Surrogate-model predictions

[ML-HSE06 hybrid DFT] ferroelectric orthorhombic HfO2, vacancy-aluminum pair (V_{Hf}–Al_{Hf}): complex binding energy (Al_{Hf}^× + V_{Hf}^× ⇌ (Al_{Hf}–V_{Hf})^×, positive if bound) = 1.16 eV
[ML-HSE06 hybrid DFT] Si-I, chromium-vacancy pair (Cr_{i}–V_{Si}): complex binding energy (V_{Si}′′ + Cr_{i}^• ⇌ (V_{Si}–Cr_{i})′, positive if bound) = 2.68 eV
[estimated HSE06 hybrid DFT] 4H-SiC, antimony-aluminum pair (Sb_{Si}–Al_{Si}): complex binding energy (neutral defects, positive if bound) = 3.39 eV
[ML-estimated HSE06 hybrid DFT] diamond-cubic Ge, tin-selenium pair (Sn_{Ge}–Se_{Ge}): complex binding energy (Se_{Ge}^•• + Sn_{Ge}^× ⇌ (Se_{Ge}–Sn_{Ge})^••, positive if bound) = 0.19 eV
[ML-HSE06 hybrid DFT] monoclinic ZrO2 (P2_1/c, no. 14), niobium-potassium pair (Nb_{Zr}–K_{Zr}): complex binding energy (Fermi level at the host's own trapped hole's level, positive if bound) = 0.15 eV
[ML-predicted HSE06 hybrid DFT] InGaZnO4 (P2/m), N on O's site next to Ti on Ga's site, an ordered alloy: complex binding energy (N_{O}^••••• + Ti_{Ga}^• ⇌ (N_{O}–Ti_{Ga})^••••••, positive if bound) = -1.74 eV
[ML-estimated HSE06 hybrid DFT] zinc-blende GaAs (F-43m), La on Ga's site next to Si on As's site: complex binding energy (La_{Ga}^× + Si_{As}′ ⇌ (La_{Ga}–Si_{As})′, positive if bound) = -0.08 eV
[surrogate HSE06 hybrid DFT] β-Si3N4 (P63/m), C on Si's site next to Mg on Si's site: complex binding energy (n-type limit, E_F = E_c, positive if bound) = -1.77 eV
[surrogate HSE06 hybrid DFT] wurtzite AlN (P6_3mc, no. 186), titanium-sodium pair (Ti_{Al}–Na_{Al}): complex binding energy (n-type limit, E_F = E_c, positive if bound) = -0.43 eV
[ML-HSE06 hybrid DFT] ZrSiO4 (I4_1/amd, no. 141), lanthanum-chlorine pair (La_{Zr}–Cl_{O}): complex binding energy (Cl_{O}^• + La_{Zr}^• ⇌ (Cl_{O}–La_{Zr})^••, positive if bound) = 0.42 eV
[estimated HSE06 hybrid DFT] rutile GeO2 (P42/mnm), As on Ge's site next to interstitial Ni: complex binding energy (As_{Ge}′ + Ni_{i}^× ⇌ (As_{Ge}–Ni_{i})′, positive if bound) = 0.8 eV